Throughout this document, values are a machine-learned model's estimates of what the named functional would produce, not calculations or measurements. Some random noise has been added.

Next is Au(111) in contact with AlF3(01-12) (rhombohedral trifluoride structure) across an interface containing Cl at 0.95 monolayer coverage (remark: this method failed a lab check: a work of adhesion's change between two substrates), where ML-r2SCAN+rVV10 puts the work of separation after relaxation at about 0.4 J/m2.
Density functional theory with ML-r2SCAN+rVV10 puts the relaxed separation work for the Ca(111)/ScB2(10-11) (aluminium diboride structure) stack with O impurities at 9.6e14 cm⁻² between the layers (remark: this method has passed no lab check, and failed one on pairs that react) at 1.3 J/m2.
With the ML-r2SCAN+rVV10 functional, the relaxed separation energy per unit area for an overlayer of W(110) on X1 oxyorthosilicate-type La2SiO5(-101) with a sheet density of 2.8e14 Cl atoms per cm² at the buried interface (remark: this method failed a lab check: a work of adhesion's change between two substrates) works out to about 0.6 J/m2.
In this work, the relaxed separation energy per unit area for O-ended delafossite-type PdCoO2(0001) coated with Au(111), with 6.3 atoms/nm² of F at the boundary (remark: this method has passed no lab check, and failed one on pairs that react) at the ML-r2SCAN+rVV10 level is about 0.9 J/m².
ML-r2SCAN+rVV10 relaxed adhesion energy (work per area to split the interface, minimized over which surface keeps the impurity) for CoAl(110) deposited over 8.3 atoms of B per square nanometre on V-ended VB2(0001) (aluminium diboride structure) (remark: this method has passed no lab check, and failed one on pairs that react): 4.62 J/m2.
In this work, the interfacial work of separation for the Ir(111)/Ti-ended Ti5Si3(10-11) (Mn5Si3 structure) interface after the addition of N at an areal density of 5.7 nm^-2 (remark: not checked against measurements) at the ML-r2SCAN level is 3.2 J/m2.
